Approximate values from a learned model for known or invented materials (not first-principles results).

LaRhGa₂ (space group Cmcm, #63); ML-DFT-r2SCAN; plasma frequency 4.16 eV
Ta₂Co₆B (space group P2/c, #13); ML-DFT-r2SCAN; plasma frequency 1.90 eV
TiW₂C (space group P4/mmm, #123); ML-DFT-r2SCAN; plasma frequency 4.95 eV
Sr₃Mg₂GaNi₄Ir₇ (space group P3m1, #156); ML-DFT-r2SCAN; plasma energy in r2SCAN 2.71 eV
Pd₂Pt₃ (space group C2/m, #12); ML-DFT-r2SCAN; plasma frequency 5.86 eV
USiGeH₂ (space group P1̄, #2); ML-DFT-r2SCAN; plasma energy in r2SCAN 1.69 eV
ScCuAuAl (space group F-43m); ML-DFT-r2SCAN; plasma frequency 5.20 eV
TaRh₃ (space group Pm3̄m, #221); ML-r²SCAN, from the Fermi surface; mean plasma frequency 5.93 eV